# Machine-learning estimates for possibly hypothetical materials (not first-principles results)

SrSi₆ [P4/mmm, tetragonal], (001) facet by ML-r2SCAN meta-GGA -> WF 2.49 eV
GaAs/Hg₀.₅Zn₀.₅S₀.₆₈₇₅Se₀.₃₁₂₅ heterojunction grown on ZnSe(110) by ML-HSE06 + SOC (remark: this method failed a lab check) -> ΔEc (Hg₀.₅Zn₀.₅S₀.₆₈₇₅Se₀.₃₁₂₅ relative to GaAs) -0.74 eV
CaMgB₁₄ [Imma, orthorhombic], substitutional As impurity at the B site (AsB) by ML-HSE06 hybrid DFT (remark: further charges may be stable) -> trap level Et − Ev (0/+1) 1.43 eV
Y₅Ru₂Ga [I4/mcm, tetragonal] by ML-r2SCAN meta-GGA -> ρ(300 K) 129 uOhm cm
In₀.₅₆₂₅Al₀.₄₃₇₅As₀.₁₈₇₅P₀.₈₁₂₅/In₀.₃₁₂₅Al₀.₆₈₇₅Sb heterojunction grown on Al₀.₅₆₂₅Ga₀.₄₃₇₅Sb(001) by ML-HSE06 + SOC (remark: this method failed a lab check) -> ΔEc (In₀.₃₁₂₅Al₀.₆₈₇₅Sb relative to In₀.₅₆₂₅Al₀.₄₃₇₅As₀.₁₈₇₅P₀.₈₁₂₅) 0.71 eV
sodium bismuth disulfide [Fd-3m, cubic] by ML-r²SCAN+rVV10 -> modulus of elasticity in shear 31.2 GPa
Ba₃Si₆TeW₂O₂₄ [Pmm2, orthorhombic] by ML-r2SCAN meta-GGA -> effective mass of holes 4.6 m_0
Cu₆Sn₅(001)/CaS(100) by ML-r²SCAN+rVV10 with HSE06 band edges (remark: this method failed a lab check) -> barrier height ΦBn 1.13 eV
CaAgScCl₆ [P-31c, trigonal] by ML-r²SCAN+rVV10 -> me* 5.4 m_0
Hf₃Tl on an a-ZrO₂ substrate by ML-r2SCAN meta-GGA (remark: a learned potential made the glass; this method failed a lab check) -> effective metal work function 3.71 eV
SrNb₃Br₉ [P-1, triclinic] by ML-r2SCAN meta-GGA -> modulus of elasticity in shear 8.6 GPa
Cu2HgSSe4 [Pmn21], Cu and Hg on each other's sites, charge: 0 by ML-r2SCAN meta-GGA -> total energy change on exchanging the positions of two nearby atoms 0.21 eV